Machine-learning estimates, not calculations

With ML-HSE06, we obtain for a pair made of a fluorine atom occupying an oxygen lattice site and a tin atom occupying a hafnium lattice site (F_O–Sn_Hf) in HfSiO4 (hafnium orthosilicate) (space group I41/amd) (remark: shallow levels aren't counted) an E(+/−) - E_VBM of 4.44 eV.
With surrogate HSE06, we obtain for a pair made of an arsenic atom occupying an yttrium lattice site and interstitial hydrogen (As_Y–H_i) in C-type yttrium(III) oxide a binding energy Eb for As_Y^0 + H_i^- → (As_Y–H_i)^- (> 0 is attractive) of 1.05 eV.
With ML-HSE06, we obtain for interstitial C next to interstitial O in alpha-Al2O3 (space group R-3c) (remark: shallow levels aren't counted) an E(2+/+) - E_VBM of 2.88 eV.
With surrogate HSE06, we obtain for lutetium interstitial migration in rutile titania (space group P42/mnm) (+3 charge state) a migration barrier of 1.61 eV.
With estimated HSE06, we obtain for a pair made of a silicon atom occupying a nitrogen lattice site and an yttrium atom occupying a gallium lattice site (Si_N–Y_Ga) in α-gallium(III) nitride a binding energy Eb for neutral defects (> 0 is attractive) of -0.05 eV.
Calculations on Fe on Hf's site next to Nb on Hf's site in monoclinic HfO2 (space group P21/c) with surrogate HSE06 (remark: shallow levels aren't counted) yield an acceptor ionization energy (0/−) of 3.05 eV.
Calculations on a pair made of a silver atom occupying a gallium lattice site and interstitial carbon (Ag_Ga–C_i) in monoclinic gallia with ML-HSE06 yield a binding energy Eb for Ag_Ga^2- + C_i^+ → (Ag_Ga–C_i)^- (> 0 is attractive) of 1.32 eV.
Calculations on a pair made of a sulfur atom occupying an oxygen lattice site and interstitial hydrogen (S_O–H_i) in α-quartz germanium oxide with estimated HSE06 yield a binding energy Eb for S_O^2+ + H_i^+ → (S_O–H_i)^3+ (> 0 is attractive) of -1.04 eV.
With ML-r²SCAN, we obtain for Ru migration by the interstitial mechanism in Si (space group Fd-3m) (diamond-cubic, charge +2) a migration barrier of 1.2 eV.
Calculations on a pair made of a carbon atom occupying a sulfur lattice site and a sodium atom occupying a tungsten lattice site (C_S–Na_W) in tungstenite (tungsten disulphide) (space group P63/mmc) with ML-HSE06 yield a binding energy Eb for C_S^- + Na_W^2- → (C_S–Na_W)^3- (> 0 is attractive) of 0.12 eV.
With surrogate HSE06, we obtain for a pair made of a magnesium atom occupying a silicon lattice site and interstitial beryllium (Mg_Si–Be_i) in 4H-silicon carbide a binding energy Eb for neutral defects (> 0 is attractive) of 5.38 eV.
With ML-r²SCAN, we obtain for niobium interstitial migration in bixbyite indium sesquioxide (space group Ia-3) (+4 charge state) a migration barrier of 1.69 eV.
With ML-HSE06, we obtain for a pair made of an oxygen atom occupying a germanium lattice site and interstitial copper (O_Ge–Cu_i) in zinc-blende Si0.5Ge0.5 (ordered alloy structure) a binding energy Eb for O_Ge^0 + Cu_i^- → (O_Ge–Cu_i)^- (> 0 is attractive) of 1.76 eV.
With ML-HSE06, we obtain for a pair made of a sulfur atom occupying an oxygen lattice site and a tantalum atom occupying a tin lattice site (S_O–Ta_Sn) in rutile stannic oxide (space group P42/mnm) (remark: shallow levels aren't counted) an E(3+/+) - E_VBM of 1.04 eV.
Calculations on Ar migration by the interstitial mechanism in InP (space group F-43m) (zinc-blende, charge +2) with ML-r²SCAN yield a migration barrier of 1.37 eV.
With surrogate HSE06, we obtain for a pair made of a nitrogen atom occupying an oxygen lattice site and a niobium atom occupying a silicon lattice site (N_O–Nb_Si) in quartz (silicon dioxide) (space group P3221) a binding energy Eb for N_O^+ + Nb_Si^+ → (N_O–Nb_Si)^2+ (> 0 is attractive) of -1 eV.
Calculations on B on Zn's site next to N on O's site in wurtzite ZnO (space group P63mc) with surrogate HSE06 yield a binding energy Eb for B_Zn^+ + N_O^0 → (B_Zn–N_O)^+ (> 0 is attractive) of 0.38 eV.
Calculations on a pair made of a gallium atom occupying a zirconium lattice site and interstitial oxygen (Ga_Zr–O_i) in ordered Hf0.5Zr0.5O2 (space group Pc) (ordered alloy structure) with ML-estimated HSE06 yield a binding energy Eb for Ga_Zr^- + O_i^2- → (Ga_Zr–O_i)^3- (> 0 is attractive) of 0.13 eV.
With ML-estimated HSE06, we obtain for a pair made of a molybdenum atom occupying a lanthanum lattice site and a tin atom occupying a lanthanum lattice site (Mo_La–Sn_La) in hexagonal lanthanum(III) oxide (remark: shallow levels aren't counted) an E(2+/0) - E_VBM of 3.5 eV.
Calculations on a pair made of a calcium atom occupying a tungsten lattice site and a rhenium atom occupying a tungsten lattice site (Ca_W–Re_W) in 2H-tungsten diselenide with surrogate HSE06 yield a binding energy Eb for n-type limit, EF = Ec (> 0 is attractive) of 0.67 eV.
With ML-predicted HSE06, we obtain for a pair made of a nitrogen atom occupying an oxygen lattice site and a scandium atom occupying a lanthanum lattice site (N_O–Sc_La) in rhombohedral lanthanum aluminum oxide (space group R-3c) a binding energy Eb for neutral defects (> 0 is attractive) of 0.17 eV.
With ML-r²SCAN, we obtain for Sn migration by the interstitial mechanism in GaP (space group F-43m) (zinc-blende, charge 0) a migration barrier of 0.88 eV.
With ML-r²SCAN, we obtain for chlorine interstitial migration in bulk 2H-molybdenum(IV) sulfide (space group P63/mmc) (+1 charge state) a migration barrier of 0.71 eV.
With estimated HSE06, we obtain for a pair made of a lithium atom occupying a zinc lattice site and a phosphorus atom occupying a selenium lattice site (Li_Zn–P_Se) in zinc-blende ZnSe (space group F-43m) (remark: shallow levels aren't counted) an E(−/2−) - E_VBM of 1.08 eV.